Surrogate-model predictions

| Compound | Functional | Remark | Ideal work of separation [J/m²] |
|---|---|---|---|
| P3121 AlPO4(10-10) on R-3m KErS2(10-14) | ML-r²SCAN+rVV10 | - | 0.56 |
| TaN (11-20) (P-6m2)/MgCu2 (111) junction | ML-r²SCAN+rVV10 | - | 3.15 |
| Li (100)/ScSi (001) junction | ML-r²SCAN+rVV10 | - | 1.54 |
| ScPt (110)/PdCu3 (110) junction | ML-r²SCAN+rVV10 | - | 3.2 |
| InF3 (0001)/TlAgTe (001) junction | ML-r²SCAN+rVV10 | - | 0.48 |
| Mo (100)/Ba2ZnSb2 (010) junction | ML-r²SCAN+rVV10 | this method failed a lab check: work of separation | 1.58 |
| TiB (001)/WB2 (10-12) junction | ML-r²SCAN+rVV10 | - | 3.95 |
| Pd4S (100)/CuBS2 (103) junction | ML-r²SCAN+rVV10 | this method failed a lab check: work of separation | 1.73 |